Surrogate-model predictions for real and hypothetical materials (not simulated directly)

According to ML-r2SCAN+U, ZrMnO4 in I41/a has a hole eff. mass of 3.7 mₑ. According to ML-r2SCAN+rVV10, Sc3GaZr3O12 in R3 has a hole eff. mass of 3.8 mₑ. At the ML-DFT (r2SCAN) level, K3HAs2O7 in C222_1 shows a hole eff. mass of 18.8 mₑ. According to ML-r2SCAN+rVV10, Rb2HgTeS2 in P-1 has a hole eff. mass of 1.53 mₑ. According to ML-DFT (r2SCAN), KMoO2(PO4) in P2_1/c has a hole eff. mass of 14.4 mₑ. According to ML-r2SCAN+rVV10, S14H18O2 in P2_1 has a hole eff. mass of 8.2 mₑ. According to ML-r2SCAN+rVV10, C13H9NO3 in P-1 has a hole eff. mass of 7.5 mₑ. At the ML-r2SCAN+rVV10 level, Hg2ReO5(OH) in Cm shows a hole eff. mass of 2.92 mₑ. At the ML-DFT (r2SCAN) level, AlIn3Te3S2 in Pn-3 shows a hole eff. mass of 1.54 mₑ. According to ML-r2SCAN+rVV10, C8H5FeNO2S in P2_1/m has a hole eff. mass of 15.3 mₑ. At the ML-DFT (r2SCAN) level, KVO3NH3 in P2_1/c shows a hole eff. mass of 9.9 mₑ. According to ML-DFT (r2SCAN), K2Hf3OF12 in R-3m has a hole eff. mass of 21.1 mₑ.